Properties predicted by machine learning for materials that may not exist

Task: estimate the ML-r2SCAN and r2SCAN+rVV10 result for MnPIrCS2F2 (space group P-1, no. 2).
Answer: high-frequency dielectric constant ε_∞ 5.7

Task: estimate the ML-r2SCAN and r2SCAN+rVV10 result for PaICl6 (space group P-1, no. 2).
Answer: high-frequency dielectric constant ε_∞ 3.6

Task: estimate the ML-HSE result for CuHgFeS3 (space group C2).
Answer: high-frequency dielectric constant ε_∞ 9

Task: estimate the ML-r2SCAN and r2SCAN+rVV10 result for K2ZrSb2S6 (space group P-3).
Answer: high-frequency dielectric constant ε_∞ 6.1

Task: estimate the ML-r²SCAN result for Mg4CdO5 (space group P21/m).
Answer: r2SCAN electronic dielectric constant 3.5

Q: What does ML-HSE give for Sr4Bi2O (space group I4/mmm, no. 139)?
A: The high-frequency dielectric constant ε_∞ is 8.0.

Q: What does ML-r²SCAN give for Hg3Se2Te (space group Cc, no. 9)?
A: The high-frequency dielectric constant ε_∞ is 15.

Q: What does ML-r²SCAN give for PdSi8C9 (space group P6_3cm, no. 185)?
A: The r2SCAN electronic dielectric constant is 8.

Q: What does ML-r²SCAN give for Rb11BaYZr5As12 (space group P1, no. 1)?
A: The high-frequency dielectric constant ε_∞ is 6.2.

Task: estimate the ML-r²SCAN result for Nd2MgBe3Se7 (space group R3, no. 146).
Answer: high-frequency dielectric constant ε_∞ 6.8

Q: What does ML-r²SCAN give for BaLa4Ti4O15 (space group P-3c1)?
A: The high-frequency dielectric constant ε_∞ is 5.5.

Q: What does ML-r2SCAN and r2SCAN+rVV10 give for La(N2H4)2(CH4)2 (space group C2/m)?
A: The high-frequency dielectric constant ε_∞ is 2.8.

Q: What does ML-HSE give for Tl2Sc2PaS6 (space group C2/m, no. 12)?
A: The high-frequency dielectric constant ε_∞ is 6.2.

Q: What does ML-r²SCAN give for K2Hf3Cl9 (space group C2/m, no. 12)?
A: The high-frequency dielectric constant ε_∞ is 3.9.

Q: What does ML-r²SCAN give for Ca2ZrTiS6 (space group P312, no. 149)?
A: The high-frequency dielectric constant ε_∞ is 8.

Q: What does ML-HSE06, on the structure from r2SCAN+U give for Ni2Ti3O8 (space group C2/m)?
A: The high-frequency dielectric constant ε_∞ is 5.0.

Q: What does ML-r2SCAN+U+rVV10 and HSE06 give for TlCrCl3 (space group C2/c, no. 15)?
A: The high-frequency dielectric constant ε_∞ is 3.7.

Task: estimate the ML-HSEsol result for Ca2Zn2InTe2Se3 (space group R3m).
Answer: high-frequency dielectric constant ε_∞ 7.0

Task: estimate the ML-r²SCAN result for SrIn2SiN4 (space group Pmn21).
Answer: r2SCAN electronic dielectric constant 5.6

Q: What does ML-HSE give for CuBeO2 (space group P-4m2, no. 115)?
A: The high-frequency dielectric constant ε_∞ is 4.1.

Q: What does ML-HSE06, on the structure from r2SCAN give for Ga2Ti2O7 (space group Fd-3m, no. 227)?
A: The high-frequency dielectric constant (HSE06) is 5.3.

Task: estimate the ML-r²SCAN result for Na2Sr3CeO6 (space group C2/m, no. 12).
Answer: high-frequency dielectric constant ε_∞ 3.5

Q: What does ML-HSE give for Ca2Ta2O7 (space group Cmcm)?
A: The high-frequency dielectric constant ε_∞ is 4.0.

Task: estimate the ML-r²SCAN result for Ca4SrO5 (space group C2/m).
Answer: r2SCAN electronic dielectric constant 3.5

Task: estimate the ML-r²SCAN result for Na2HgTe2 (space group Pm, no. 6).
Answer: r2SCAN electronic dielectric constant 6.6

Task: estimate the ML-r²SCAN result for RbNaCu6S4 (space group R-3m, no. 166).
Answer: high-frequency dielectric constant ε_∞ 5.7

Q: What does ML-r²SCAN give for In2WO6 (space group P321, no. 150)?
A: The high-frequency dielectric constant ε_∞ is 4.8.

Q: What does ML-r²SCAN give for Ag3AuGa20S32 (space group I-42m, no. 121)?
A: The r2SCAN electronic dielectric constant is 5.9.

Task: estimate the ML-r2SCANh result for RbGdNbBi3S9O8 (space group P-1, no. 2).
Answer: high-frequency dielectric constant ε_∞ 5.2

Q: What does ML-HSE give for perovskite GdRhO3?
A: The high-frequency dielectric constant ε_∞ is 6.6.

Q: What does ML-r²SCAN give for lead orthoarsenate (Pb3(AsO4)2) (space group R-3m, no. 166)?
A: The r2SCAN electronic dielectric constant is 4.6.

Task: estimate the ML-HSE result for Rh(SO4)F (space group C2/c, no. 15).
Answer: high-frequency dielectric constant ε_∞ 3.7